Estimates for ideal, clean interfaces

| crystal | method | remark | result |
|---|---|---|---|
| Im3̄m Nb(110)/Pbcn Mo₂C(010) | ML-r²SCAN+rVV10 | - | work of separation per unit area 4.9 J m-2 |
| Pnma CaH₂(001)/P6₃mc AlN(101̄0) | ML-r²SCAN+rVV10 | - | work of separation per unit area 1.6 J m-2 |
| Fm3̄m Ni(100)/Ibam Ti₆Ge₅(010) | ML-r²SCAN+rVV10 | - | work of separation per unit area 4 J m-2 |
| P4₂/mnm CoGa₃(100)/Fm3̄m LaP(100) | ML-r²SCAN+rVV10 | this method failed a lab check: work of separation | work of separation per unit area 1.7 J m-2 |
| P6₃/mmc Ti₂GaN(101̄0)/Cmcm BaPd(010) | ML-r²SCAN+rVV10 | - | work of separation per unit area 1.1 J m-2 |
| P3̄m1 Sm₂O₂Se(011̄1)/R3̄m CuAlO₂(011̄2) | ML-r²SCAN+rVV10 | - | work of separation per unit area 0.8 J m-2 |
| P6̄m2 MoP(0001)/R3̄m Y₂C(0001) | ML-r²SCAN+rVV10 | - | work of separation per unit area 3.4 J m-2 |
| P-3m1 SiTe2(10-10) on Fm-3m Ir(110) | ML-r²SCAN+rVV10 | - | work of separation per unit area 3.6 J m-2 |
| I4/mmm TiGa₃(101)/P4₂/mnm ZnSb₂O₆(100) | ML-r²SCAN+rVV10 | this method failed a lab check: work of separation | work of separation per unit area 3 J m-2 |
| Ag(001)/Si₃N₄(101̄0) (α-silicon nitride structure) interface | ML-r²SCAN+rVV10 | this method failed its lab check | interface separation energy 1.3 J m-2 |
| P6̄m2 WC(101̄1)/Pnma LaAsTe(100) | ML-r²SCAN+rVV10 | this method failed a lab check: work of separation | work of separation per unit area 2.1 J m-2 |
| Pm-3m TiRu(111) on Pm-3m Pd3Sn(111) | ML-r²SCAN+rVV10 | - | work of separation per unit area 3.6 J m-2 |
| Fm3̄m Co₂MnSi(211)/I4₁/amd Sn(100) | ML-r²SCAN+rVV10 | - | work of separation per unit area 2.3 J m-2 |
| C2/m NbAs₂(101̄)/I4/mcm Ir₃Si(101) | ML-r²SCAN+rVV10 | - | work of separation per unit area 2.7 J m-2 |
| P63/mmc Ti2AlC(0001) on Fd-3m LaRu2(110) | ML-r²SCAN+rVV10 | - | work of separation per unit area 4.2 J m-2 |
| P6₃/mmc Dy(0001)/P2₁/m Pt₆Si₅(001) | ML-r²SCAN+rVV10 | - | work of separation per unit area 4.3 J m-2 |
| Fm-3m TaN(100) on P4/mmm BaNb4O6(001) | ML-r²SCAN+rVV10 | - | work of separation per unit area 1.9 J m-2 |
| R3̄m Ba₂NF(011̄2)/Cmcm AgCuS(100) | ML-r²SCAN+rVV10 | - | work of separation per unit area 0.7 J m-2 |
| C2/m NbSb2(001) on Pnma Cs2S(001) | ML-r²SCAN+rVV10 | this method failed a lab check: work of separation | work of separation per unit area 0.7 J m-2 |
| Ga(010)/LiGaO₂(010) (β-NaFeO2 type) interface | ML-r²SCAN+rVV10 | this method failed a lab check: a work of adhesion's change between two substrates | interface separation energy 1.3 J m-2 |
| P4/mmm TiAl(101)/P4/mbm Ta₃B₂(110) | ML-r²SCAN+rVV10 | - | work of separation per unit area 4.9 J m-2 |
| R3̄c Cr₂O₃(0001)/R3̄c AlF₃(101̄1) | ML-r²SCAN+rVV10 | - | work of separation per unit area 1.1 J m-2 |
| Cmcm AgCuS(100)/R3̄m KYS₂(0001) | ML-r²SCAN+rVV10 | - | work of separation per unit area 0.6 J m-2 |
| Im-3m Ir3Ge7(100) on Fm-3m YSe(100) | ML-r²SCAN+rVV10 | - | work of separation per unit area 1.9 J m-2 |